Rough figures, taken from calculations and perturbed at random.

Going by approximate r²SCAN+rVV10 with HSE06 band edges, the barrier height for holes going from PdS2 to WSeS for WSeS/PdS2 bilayer (remark: this method failed a lab check: barrier for holes) should be -0.32 eV.
For a B atom occupying a Si lattice site next to a Mg atom occupying a Si lattice site in 4H-silicon carbide (P6_3mc, #186) (remark: B_Si–Mg_Si can rearrange into a lower defect), the binding energy of the complex (energy cost of separating the pair) for B_Si^{-} + Mg_Si^{-} ⇌ (B_Si-Mg_Si)^{2-} expected from approximate HSE06 is -0.24 eV.
If you need the highest saddle-point energy for solute jumps for Zn migration by the vacancy mechanism in Nb (Im-3m, bcc, on Nb's site, paired with a vacancy of Nb), approximate r²SCAN gives about 0.46 eV.
In the case of the TaSi2(10-11) (P6_422)/Ca2Si(001) (Pnma) interface (remark: this method failed a lab check: a barrier's change between two metals on one substrate), the p-SBH from approximate r²SCAN+rVV10 with HSE06 band edges is about 0.69 eV.
Approximate r²SCAN | migration of the C interstitial in β-gallium oxide (+4 charge state) | upper limit of the migration energy for three-dimensional diffusion | about 2.1 eV
Next is As-doped a-Ti0.62(Si,Ge)0.38/Si0.5Ge0.5 contact sample 1 (dopant on Si site 2, plane 4, coordination: 2 Ge + 2 Si), where approximate r²SCAN (VASP, relaxed, k points: 4) puts the dopant segregation energy referenced to the bulk at -0.49 eV.
In the case of a F interstitial defect next to a F interstitial defect in 4H-silicon carbide, the binding energy of the complex (energy cost of separating the pair) for neutral defects from approximate HSE06 is about 3.51 eV.
When a Hf atom occupying a Zr lattice site next to a N atom occupying an O lattice site in monoclinic zirconia is treated with approximate r²SCAN, the ΔE relative to the closest pair (lowest found, q = -1, d = 4.05 Å) is about 0.08 eV.
For the E_seg (from bulk Si) of Se substituting for Ge or Si at the Si0.5Ge0.5/Si(110) heterointerface (at a coverage of 1.19 × 10¹⁴ atoms cm⁻²) (remark: the alloy is an ordered stand-in), approximate r²SCAN yields -0.05 eV.
Question: For ZnTiO3(0001) (R-3) on ThS2(001) (Pnma), what is the interface separation energy in approximate r²SCAN+rVV10? Answer: about 1.35 J/m2.
Note on migration of the Ta interstitial in zircon-type hafnium silicate (+2 charge state, unpaired electrons: 1): ΔEm ([0 0 1] direction) with approximate HSE06 is about 0.90 eV.
The entry for NbIr(101) (P4/mmm) on Al2O3(0001) (R-3c) (remark: this method failed a lab check: work of separation) records the approximate r²SCAN+rVV10 interface separation energy as 2.7 J/m2.
Note that the approximate HSE06 highest saddle-point energy for solute jumps for vacancy-mediated In diffusion on the Ga sublattice in β-gallium oxide (-3 charge state) (remark: The r2SCAN search in the smaller supercell gave a path whose top lies 0.4 eV above this path's highest saddle in that same cell) is about 1.87 eV.
With exchange and correlation described by approximate HSE06, the charge-state transition level (2-/4-) referenced to the VBM for F on O's site next to interstitial H in wurtzite BeO (P63mc) (remark: some electrons of F_O–H_i(-4) may be the host's own; F_O–H_i(-4) may not be converged) is about 9.09 eV.
Approximate r²SCAN (Ansatz, on a learned potential's structure, coarse mesh, spin orbit: True) | W Σ5(100) twist GB + N_i (site 2) | GB segregation energy E_seg per defect | about -3.49 eV
In this work, the E_seg (from bulk Si) for the Si0.5Ge0.5/Si(001) heterojunction with Cu incorporated interstitially at the interface (at a coverage of 0.84 × 10¹⁴ atoms cm⁻²) (remark: another sort of site lies lower; the alloy is an ordered stand-in) at the approximate r²SCAN level is about 0.02 eV.
